{"formula": "La₅H₅CoCl₅O₃", "sg": "P-1, no. 2", "case": "(001) surface, from the bulk band edges", "xc": "ML-HSE", "ionization potential [eV]": 4.69}
{"formula": "Nb₂TaRbO₈", "sg": "Pnma, no. 62", "case": "(210) surface, from the bulk band edges", "xc": "ML-r²SCAN", "ionization potential [eV]": 7.82}
{"formula": "MoSnCa₂O₆", "sg": "P2₁/c, no. 14", "case": "(010) surface, from the bulk band edges", "xc": "ML-HSE", "ionization potential [eV]": 5.27}
{"formula": "Ba4Hf3O10", "sg": "I4/mmm", "case": "(001) surface, from the bulk band edges", "xc": "ML-r²SCAN", "ionization potential [eV]": 4.00}
{"formula": "Cu₂GeO₅", "sg": "Pnma, no. 62", "case": "(101) surface, from the bulk band edges", "xc": "ML-HSE", "ionization potential [eV]": 8.30}
{"formula": "OsK₃AgO₆", "sg": "R-3c, no. 167", "case": "(0001) surface, from the bulk band edges", "xc": "ML-r²SCAN", "ionization potential [eV]": 3.94}
{"formula": "BLuP2S6", "sg": "P-1", "case": "(101) surface, from the bulk band edges", "xc": "ML-HSE", "ionization potential [eV]": 6.68}
{"formula": "DyLiRb₂Br₆", "sg": "Fm-3m, no. 225", "case": "(110) surface, from the bulk band edges", "xc": "ML-r2SCAN+rVV10", "remark": "4f levels left out", "ionization potential [eV]": 7.27}
{"formula": "VSe₅P", "sg": "P4/n, no. 85", "case": "(001) surface, from the bulk band edges", "xc": "ML-HSE", "ionization potential [eV]": 5.74}
{"formula": "Ba2HfSe4", "sg": "P21/m", "case": "(001) surface, from the bulk band edges", "xc": "ML-r2SCAN+rVV10", "ionization potential [eV]": 4.42}
{"formula": "WU₃K₂O₁₂", "sg": "P-1, no. 2", "case": "(1-11) surface, from the bulk band edges", "xc": "ML-r2SCAN+U", "ionization potential [eV]": 5.15}
{"formula": "Ta₂Sr₂O₇", "sg": "Cmc2₁, no. 36", "case": "(110) surface, from the bulk band edges", "xc": "ML-r²SCAN", "ionization potential [eV]": 6.01}
{"formula": "ZnSrS₂", "sg": "P6₃mc, no. 186", "case": "(10-10) surface, from the bulk band edges", "xc": "ML-r²SCAN", "ionization potential [eV]": 4.75}
{"formula": "AlHF2", "sg": "C2/c", "case": "(010) surface, from the bulk band edges", "xc": "ML-r²SCAN", "ionization potential [eV]": 8.84}
{"formula": "NbF4", "sg": "I4/mmm", "case": "(105) surface, from the bulk band edges", "xc": "ML-r2SCAN+rVV10", "ionization potential [eV]": 6.31}
{"formula": "Cs₂SiSe₃", "sg": "I-4, no. 82", "case": "(112) surface, from the bulk band edges", "xc": "ML-r²SCAN", "ionization potential [eV]": 4.35}